These calculated values have been blurred a little, so none is exact.

In the case of interstitial chromium diffusion in wurtzite GaN (P63mc, q = +3, unpaired electrons: 3), the upper bound on the migration barrier (in all three dimensions) from approximate DFT (r2SCAN) is about 2.30 eV.
Going by approximate DFT (r2SCAN), the upper bound on the migration barrier (in all three dimensions) for interstitial helium diffusion in orthorhombic NiSi (Pnma) should be 0.96 eV.
Estimated upper bound on the migration barrier (within the (0 0 1) plane) for H migration by the interstitial mechanism in InGaZnO4 (P2/m, ordered crystalline, charge +1) (approximate DFT (r2SCAN)): about 0.71 eV.
With approximate DFT (r2SCAN), the upper bound on the migration barrier (in all three dimensions) for interstitial zinc diffusion in zircon-type HfO4Si (I41/amd, q = +2) is about 2.6 eV.
For diffusion of the Ge_{Ti}-V_{Ti} complex in rutile O2Ti (P42/mnm, q = -4), the upper bound on the migration barrier (in all three dimensions) expected from approximate DFT (r2SCAN) is 2.37 eV.
As for interstitial zirconium diffusion in α-quartz GeO2 (P3121, q = +4), the upper bound on the migration barrier (in all three dimensions) with approximate DFT (r2SCAN) comes out at about 1.5 eV.
System: diffusion of the F_{O}-V_{O} complex in θ-Al2O3 (C2/m, q = +3) (remark: The guest and the vacancy have formal charges of one sign, so they may repel, and be kept together only by the definition); functional: approximate DFT (r2SCAN); upper bound on the migration barrier (within the (1 0 0) plane): about 2.33 eV.
Method: approximate DFT (r2SCAN); property: upper bound on the migration barrier (in all three dimensions); structure: diffusion of the B_{Si}-V_{Si} complex in orthorhombic NiSi (Pnma); value: 1.21 eV.
Approximate DFT (r2SCAN) upper bound on the migration barrier (in all three dimensions) for interstitial phosphorus diffusion in θ-Al2O3 (C2/m, q = +5) (remark: r2SCAN's barrier changed by +0.41 eV from the smaller supercell to the larger, so it may not be converged in the cell's size; In r2SCAN a form with the displaced host atom further from the guest, or the host further rearranged, lies up to 0.6 eV below the lowest compact form): 3.65 eV.
The short answer is that the approximate DFT (r2SCAN) upper bound on the migration barrier (within the (1 0 0) plane) for diffusion of the S_{O}-V_{O} complex in θ-Al2O3 (C2/m, q = 0) (remark: At the highest saddle the closed shell isn't the lowest electronic state) is about 5.50 eV.
The approximate DFT (r2SCAN) functional places the upper bound on the migration barrier (in all three dimensions) for interstitial nitrogen diffusion in tetragonal O3SrTi (I4/mcm, q = +3) at 0.57 eV.
Note on Al migration by the vacancy mechanism in Ti (P63/mmc, hcp, on Ti's site, paired with a vacancy of Ti): upper bound on the migration barrier (in all three dimensions) with approximate DFT (r2SCAN) is about 1.2 eV.
